Estimates for ideal, clean interfaces

| formula | method | remark | result |
|---|---|---|---|
| RhSi(110)/Ca<sub>3</sub>WO<sub>6</sub>(10-1) | ML-r2SCAN+rVV10 | this method failed a lab check: work of separation | separation work 1.55 J m⁻² |
| Sr<sub>3</sub>SnO(100)/rhombohedral LaAlO<sub>3</sub>(01-12) | ML-r2SCAN+rVV10 | this method failed a lab check: work of separation | separation work 1.35 J m⁻² |
| I4/mcm Cr5B3(001) on P-31m PbSb2O6(10-12) | ML-r2SCAN+rVV10 | this method failed a lab check: work of separation | separation work 3.78 J m⁻² |
| Pb(001) on BaO(110) (rock salt structure) | ML-r2SCAN+rVV10 | this method failed a lab check: a work of adhesion's change between two substrates | ideal work of separation (W<sub>sep</sub>) 0.76 J m⁻² |